Machine-learning estimates for materials that may not exist.

titanium silicon tantalum oxynitride glass (Si/(Ti+Si+Ta) = 0.3, Ta/(Ti+Si+Ta) = 0.1, N/(N+O) = 0.08) was studied in ML-r2SCAN (remark: a learned potential made the glass), where its predicted gap with tail states equals 2.55 eV. Within ML-r2SCAN, strontium silicon yttrium oxynitride glass (Si/(Sr+Si+Y) = 0.33, Y/(Sr+Si+Y) = 0.08, N/(N+O) = 0.32) (remark: a learned potential made the glass) is found to have a predicted gap with tail states of 2.36 eV. magnesium silicon oxynitride glass (Si/(Mg+Si) = 0.3, N/(N+O) = 0.36) was studied in ML-HSE06 (remark: a learned potential made the glass), where its predicted gap with tail states equals 3.61 eV. Within ML-HSE06, amorphous Ge10Si8Sb5S72Se5 (remark: a learned potential made the glass) is found to have a predicted gap without tail states of 2.89 eV. amorphous Sb24As13Se53S10 was studied in ML-r2SCAN+D3 (remark: a learned potential made the glass), where its predicted gap without tail states equals 1.43 eV. amorphous Al65Mg33Si2 oxide was studied in ML-HSE06 (remark: a learned potential made the glass), where its predicted gap with tail states equals 4.90 eV. amorphous As32Sb20S48 was studied in ML-r2SCAN+D3 (remark: a learned potential made the glass), where its predicted gap without tail states equals 1.73 eV. Si0.43Ti0.43Y0.14O1.93 glass was studied in ML-r2SCAN (remark: a learned potential made the glass), where its predicted gap with tail states equals 3.17 eV. amorphous Al46Si43Sc11 oxynitride with 30% N was studied in ML-HSE06 (remark: a learned potential made the glass), where its predicted gap with tail states equals 4.27 eV. Within ML-HSE06, amorphous Si43Mg25Ta22Al10 oxide (remark: a learned potential made the glass) is found to have a predicted gap with tail states of 5.16 eV. Si0.7Y0.19Sc0.11O1.85 glass was studied in ML-HSE06 (remark: a learned potential made the glass), where its predicted gap with tail states equals 5.84 eV. Sc0.69Ta0.19La0.12O1.69 glass was studied in ML-r2SCAN (remark: a learned potential made the glass), where its predicted gap with tail states equals 3.94 eV. Al0.07Si0.05Se0.75S0.13 glass was studied in ML-HSE06 (remark: a learned potential made the glass), where its predicted gap without tail states equals 2.23 eV. Si0.48La0.43Sc0.09O1.74 glass was studied in ML-r2SCAN (remark: a learned potential made the glass), where its predicted gap with tail states equals 4.53 eV. As0.09Sb0.15Te0.69Se0.07 glass was studied in ML-HSE06 (remark: a learned potential made the glass), where its predicted gap without tail states equals 1.17 eV. Within ML-HSE06, As0.41Se0.59 glass (remark: a learned potential made the glass) is found to have a predicted gap without tail states of 2.18 eV. Within ML-r2SCAN, aluminum silicon titanium oxynitride glass (Si/(Al+Si+Ti) = 0.38, Ti/(Al+Si+Ti) = 0.09, N/(N+O) = 0.32) (remark: a learned potential made the glass) is found to have a predicted gap with tail states of 2.23 eV. silicon magnesium yttrium scandium oxynitride glass (Mg/(Si+Mg+Y+Sc) = 0.38, Y/(Si+Mg+Y+Sc) = 0.11, Sc/(Si+Mg+Y+Sc) = 0.07, N/(N+O) = 0.31) was studied in ML-HSE06 (remark: a learned potential made the glass), where its predicted gap with tail states equals 4.23 eV. amorphous Sc40Al40Si10Ti10 oxide was studied in ML-HSE06 (remark: a learned potential made the glass), where its predicted gap with tail states equals 4.70 eV. Within ML-HSE06, amorphous Si70Sc24Y6 oxynitride with 14% N (remark: a learned potential made the glass) is found to have a predicted gap with tail states of 4.74 eV. aluminum silicon tantalum oxynitride glass (Si/(Al+Si+Ta) = 0.41, Ta/(Al+Si+Ta) = 0.14, N/(N+O) = 0.23) was studied in ML-r2SCAN (remark: a learned potential made the glass), where its predicted gap with tail states equals 2.98 eV. silicon yttrium tantalum oxynitride glass (Y/(Si+Y+Ta) = 0.17, Ta/(Si+Y+Ta) = 0.05, N/(N+O) = 0.38) was studied in ML-r2SCAN (remark: a learned potential made the glass), where its predicted gap with tail states equals 3.10 eV. Within ML-HSE06, As0.34Sb0.13S0.53 glass (remark: a learned potential made the glass) is found to have a predicted gap without tail states of 2.40 eV. Within ML-HSE06, amorphous Si43Ta30Al27 oxide (remark: a learned potential made the glass) is found to have a predicted gap with tail states of 4.92 eV. Within ML-HSE06, Si0.56Mg0.44O1.56 glass (remark: a learned potential made the glass) is found to have a predicted gap with tail states of 5.43 eV. amorphous Sb72Y28 oxynitride with 21% N was studied in ML-HSE06 (remark: a learned potential made the glass), where its predicted gap with tail states equals 3.02 eV. Al0.06Ge0.19S0.75 glass was studied in ML-HSE06 (remark: a learned potential made the glass), where its predicted gap without tail states equals 3.05 eV. amorphous Si65Ta23Y12 oxide was studied in ML-HSE06 (remark: a learned potential made the glass), where its predicted gap with tail states equals 5.23 eV. Within ML-HSE06, silicon strontium lanthanum oxynitride glass (Sr/(Si+Sr+La) = 0.26, La/(Si+Sr+La) = 0.21, N/(N+O) = 0.08) (remark: a learned potential made the glass) is found to have a predicted gap with tail states of 4.85 eV. Within ML-HSE06, amorphous Mg46Al35La13Si6 oxide (remark: a learned potential made the glass) is found to have a predicted gap with tail states of 4.97 eV. Within ML-r2SCAN, aluminum silicon oxynitride glass (Si/(Al+Si) = 0.27, N/(N+O) = 0.37) (remark: a learned potential made the glass) is found to have a predicted gap with tail states of 3.21 eV. titanium silicon oxynitride glass (Si/(Ti+Si) = 0.27, N/(N+O) = 0.13) was studied in ML-r2SCAN (remark: a learned potential made the glass), where its predicted gap with tail states equals 2.29 eV.